Machine-learning estimates, not calculations

Q: What does estimated hybrid DFT (HSE06) give for a molybdenum–silicon defect pair (Mo_Hf–Si_Hf) in monoclinic hafnium oxide?
A: The complex binding energy (Fermi level at the host's own trapped hole's level, energy released on pairing) is 0.21 eV.

Q: What does ML-hybrid DFT (HSE06) give for Cl on C's site next to interstitial Ni in 4H-SiC (P63mc)?
A: The complex binding energy (Cl_C^-1 + Ni_i^0 -> (Cl_C-Ni_i)^-1, energy released on pairing) is 1.12 eV.

Q: What does ML-predicted hybrid DFT (HSE06) give for a carbon–scandium defect pair (C_Al–Sc_Al) in theta-alumina?
A: The complex binding energy (n-type limit, EF = Ec, energy released on pairing) is 0.91 eV.

Q: What does surrogate hybrid DFT (HSE06) give for an iodine–selenium defect pair (I_Si–Se_Si) in diamond cubic silicon (Fd-3m)?
A: The complex binding energy (p-type limit, EF = Ev, energy released on pairing) is 0.4 eV.